Read every value below as a machine-learned estimate of what the stated method would give, not as a calculation or measurement. Some random noise has been added.

For the binding energy (positive if they attract) (between neutral defects) for the scandium–chromium complex (Sc_Si–Cr_Si) in silicon-I, the ML-estimated HSE value is 2.2 eV.
Using ML-estimated HSE, we find that the association energy for neutral defects (energy cost of separating the pair) for F on Ge's site next to interstitial Ru in zinc-blende SiGe (F-43m, an ordered alloy) is 2.9 eV.
We consider a defect pair of the N interstitial and Ge-site O (N_i–O_Ge) in zinc blende SiGe (compositionally ordered alloy), for which the ML-estimated HSE binding energy (positive if they attract) (between neutral defects) is about 2.98 eV.
Using ML-estimated HSE, we find that the full dissociation energy (cost of separating the cluster into a vacancy and individual dopants, all neutral) for a vacancy with one Se and two Sn on neighbouring lattice sites in α-Ge is 3.16 eV.
ML-estimated HSE puts the E_bind (energy cost of separating the pair) for neutral pair from neutral constituents for Mg on Ge's site next to interstitial Ru in diamond-cubic Ge (Fd-3m) at about 1.9 eV.
The short answer is that the ML-estimated HSE E$_{bind}$ (isolated defects minus complex) for neutral defects for Ga on Ge's site next to Mn on Ge's site in diamond-cubic Ge (Fd-3m) is 0.17 eV.
Turning to the W_i defect trapped by the Bi3V cluster in elemental silicon-I, the ML-estimated HSE incremental binding energy (separate cluster and interstitial minus the combined complex, all neutral) amounts to 1.3 eV.
At the ML-estimated HSE level, the E_bind (neutral pair from neutral constituents, positive = bound) for a defect pair of a B atom occupying a Ge lattice site and interstitial Ag (B_Ge–Ag_i) in zincblende Si0.5Ge0.5 (No. 216, atomically ordered alloy) is about 1.0 eV.
Using ML-estimated HSE, we find that the binding energy (> 0 is attractive) for neutral pair from neutral constituents for the tantalum-cobalt pair (Ta_Ge–Coᵢ) in germanium (Ge) is 1.34 eV.
At the ML-estimated HSE level, the binding energy (positive if they attract) (between neutral defects) for interstitial Cr next to interstitial Na in diamond-cubic Ge (Fd-3m) is about 0.9 eV.
The entry for an Au–Ag defect pair ($\mathrm{Au_{Si}}$–$\mathrm{Ag_{i}}$) in zinc-blende Si$_{0.5}$Ge$_{0.5}$ (an ordered alloy) records the ML-estimated HSE pairing energy (neutral pair from neutral constituents, positive if bound) as 1.4 eV.
[ML-estimated HSE] The E<sub>bind</sub> for neutral pair from neutral constituents (positive if bound) for a pair made of interstitial copper and sulfur at the germanium position (Cu<sub>i</sub>–S<sub>Ge</sub>) in zinc-blende Si<sub>0.5</sub>Ge<sub>0.5</sub> (F-43m, ordered alloy) is 0.8 eV.
The association energy (neutral pair from neutral constituents, > 0 is attractive) for interstitial Na next to interstitial Ni in zinc-blende SiGe (F-43m, an ordered alloy), according to ML-estimated HSE, is 1.0 eV.
